ML-r2SCANh predicts that SnAu₂K₂S₄ in P-1 has a static k value of 8.4. ML-DFT-r2SCAN gives ZrBaGe₂O₇ in C2 a static k value of 12.6. ML-DFT-r2SCAN predicts that Bi₆TeO₁₂ in P1 has a static k value of 31.0. ML-r2SCAN+U and HSE06 predicts that TiSi₈Sn₇O₃₂ in Cmmm has a static k value of 13.2. ML-r2SCAN and r2SCAN+rVV10 predicts that CdCa₄BaTe₆ in P-1 has a static k value of 14.3. ML-DFT-r2SCAN predicts that Sc₂YBO₆ in P2 has a static k value of 15.8. ML-r2SCAN+rVV10 gives Pb₄PoTe₃ in Pm-3m a static k value of 202. ML-r2SCAN and HSE06 gives Ba₂Mg₂SbIrO₉ in Pmm2 a static k value of 14.8. ML-r2SCAN+U and HSE06 gives CrMgF₇ in Imma a static k value of 5.62. ML-DFT-r2SCAN predicts that ZrMgS₃ in R3c has a static k value of 23.1. ML-r2SCAN+D4 gives Y₂Ba₂S₅ in P2/m a static k value of 13.7. ML-r2SCAN and r2SCAN+rVV10 gives CsRbLi2Th2S6 in Cmcm a static k value of 11.1. ML-r2SCAN and r2SCAN+rVV10 gives NbZrLiCs₂Si₂S₁₀ in P31c a static k value of 11.2. ML-r2SCAN and r2SCAN+rVV10 gives In₂MgTe₄ in I-4 a static k value of 10.3. ML-DFT-r2SCAN predicts that AlCr₃P₃Pt₉Au₈S₄₈ in P1 has a static k value of 11.5. ML-r2SCAN, with HSE06's ε∞ predicts that NpU₃K₄O₁₂ in P-1 has a static k value of 17.7.